Output of a DFT surrogate for materials that may not exist (not first-principles results)

NiMn5O12 (space group C2/m, No. 12)
functional: ML-r2SCAN+U+rVV10 and HSE06
electronic permittivity: 6.86

SrInMoF6 (space group P-31c, No. 163)
functional: ML-r2SCAN+U
electron effective mass: 0.83 m_e

Pb26BeS27 (space group I4/mmm, No. 139)
functional: ML-r²SCAN
static dielectric constant: 167

4H-SiC covered by Nd0.7Dy0.3O1.5
functional: ML-r2SCAN with hybrid band edges
remark: a learned potential made the glass; this method failed a lab check; 4f levels left out
electron barrier: -0.26 eV

Ta6CN2 (space group Pnnm)
functional: ML-r²SCAN
bulk modulus: 294 GPa

ζ′-Au5Sn
functional: ML-r²SCAN
remark: without LO-TO splitting
highest zone-center phonon: 137 cm-1

Ba2VSi2O8 (space group P4bm), Si and V on each other's sites, charge: 0
functional: ML-r2SCAN+U
energy to exchange two nearby atoms: 2.14 eV

Ta3B4–AlP(110) interface
functional: ML-r2SCAN with HSE06 band edges
remark: this method failed a lab check
electron barrier: 0.62 eV

V3Zn9Al4 (space group Pm-3m, No. 221)
functional: ML-r²SCAN
shear modulus: 69 GPa

TiNi5Mg2 (space group I4/mmm)
functional: ML-r²SCAN
plasma frequency: 3.08 eV

Pd(001)/Hf-terminated SrHfO3(101) interface
functional: ML-r2SCAN+rVV10 with HSE06 band edges
electron barrier: 3.25 eV

LiPSO2 (space group C2/m, No. 12), T/K = 300
functional: ML-r²SCAN
isotopically pure lattice thermal conductivity: 2.87 W/(m K)

a-Al0.79Sc0.21O1.5
functional: ML-r2SCAN+rVV10
remark: a learned potential made the glass
density: 3.29 g/cm³

Pb(100)/1L-Bi2Te3 contact
functional: ML-r2SCAN+rVV10
unrelaxed work of separation: 0.39 J/m²

CaPd2As2 (space group I4/mmm, No. 139), (As_Pd + Pd_As) defect complex, charge: 0
functional: ML-r²SCAN
energy to exchange two nearby atoms: 1.51 eV

3C-SiC covered by Al2Ba2O5
functional: ML-r2SCAN with hybrid band edges
remark: a learned potential made the glass; this method failed a lab check
electron barrier: 2.71 eV